Properties predicted by machine learning for materials that may not exist

Li2CrInF8 in Cmmm, #65 / ML-hybrid DFT (HSE06) / predicted VBM–CBM gap: 5.31 eV
Li3Cr2(AsO4)3 in P4/n / ML-hybrid DFT (HSE06) / predicted VBM–CBM gap: 4.33 eV
FrCs2Co3Ag6O6 in I4/mmm, #139 / ML-hybrid DFT (HSE06) / predicted VBM–CBM gap: 2.03 eV
Li4OsH6 in R-3c, #167 / ML-hybrid DFT (HSE06) / predicted VBM–CBM gap: 3.88 eV
TlRuO4 in P2/c, #13 / ML-hybrid DFT (HSE06) / predicted VBM–CBM gap: 1.67 eV
Mg5Fe3H20 in I-4m2, #119 / ML-hybrid DFT (HSE06) / predicted VBM–CBM gap: 3.63 eV
Na12Ca2Nb2Xe2O23 in P2_1/c, #14 / ML-GW (G₀W₀@r2SCAN) / predicted VBM–CBM gap: 4.56 eV
Ge2O3 in P21/c / ML-hybrid DFT (HSE06) / predicted VBM–CBM gap: 3.88 eV
Zn3Cd6S5O6 in C2/m, #12 / ML-GW (G₀W₀@HSE06) / predicted VBM–CBM gap: 1.86 eV
La4Si7Ni16RuO38 in Pna2_1, #33 / ML-hybrid DFT (HSE06) / predicted VBM–CBM gap: 2.44 eV
SrLaAgTe3 in C2/m, #12 / ML-hybrid DFT (HSE06) / predicted VBM–CBM gap: 1.22 eV
BaZr(PO4)2 in C2/m, #12 / ML-hybrid DFT (HSE06) / predicted VBM–CBM gap: 6.07 eV
K4HfZrS4O2 in C2 / ML-hybrid DFT (HSE06) / predicted VBM–CBM gap: 3.64 eV
Cd2FeS3I in P4/nmm / ML-hybrid DFT (HSE06) / predicted VBM–CBM gap: 2.14 eV
Cs2NaF3 in C2/m, #12 / ML-hybrid DFT (HSE06) / predicted VBM–CBM gap: 7.49 eV
RbYSnBr6 in P312, #149 / ML-hybrid DFT (HSE06) / predicted VBM–CBM gap: 4.21 eV
CsRbGeOSeS in C2/m, #12 / ML-hybrid DFT (HSE06) / predicted VBM–CBM gap: 3.64 eV
Ba2Sr2Ca3 in R-3m / ML-hybrid DFT (HSE06) / predicted VBM–CBM gap: 0.00 eV
Rb4TiSi6SnO18 in P21/c / ML-hybrid DFT (HSE06) / predicted VBM–CBM gap: 5.56 eV
Lu6AsO12 in R-3, #148 / ML-hybrid DFT (HSE06) / predicted VBM–CBM gap: 0.00 eV
CaY2O4 in Pnma, #62 / ML-GW (G₀W₀@r2SCAN) / predicted VBM–CBM gap: 6.11 eV
BaCeAlS4 in P21/m / ML-hybrid DFT (HSE06) / predicted VBM–CBM gap: 2.93 eV
Ba2FeH4 in I4/mmm, #139 / ML-G0W0 with spin-orbit coupling / predicted VBM–CBM gap: 1.54 eV
NaDyGe38Te8Se32 in P1, #1 / ML-hybrid DFT (HSE06) (remark: 4f levels left out) / predicted VBM–CBM gap: 1.09 eV
Li3BAs2O8 in Ama2, #40 / an ML model of an optimally tuned hybrid / predicted VBM–CBM gap: 8.17 eV
Ru(SO4)2 in C2/m, #12 / ML-hybrid DFT (HSE06) / predicted VBM–CBM gap: 2.27 eV
Cs2Hg2ZnSiS6 in C2/c, #15 / ML-hybrid DFT (HSE06) / predicted VBM–CBM gap: 2.95 eV
BaAs2O6 in C2/c / ML-hybrid DFT (HSE06) / predicted VBM–CBM gap: 4.95 eV
Mg2PO4 in I4_1/amd, #141 / ML-GW (G₀W₀@HSE06) / predicted VBM–CBM gap: 5.82 eV
C4H6ClCuN10 in P2/c / ML-hybrid DFT (HSE06) / predicted VBM–CBM gap: 1.91 eV
ordered K0.75Li0.25AgSeF6 in C2, #5 / ML-hybrid DFT (HSE06) / predicted VBM–CBM gap: 4.30 eV
CaHf2As2 in I4/mmm, #139 / ML-hybrid DFT (HSE06) / predicted VBM–CBM gap: 0.00 eV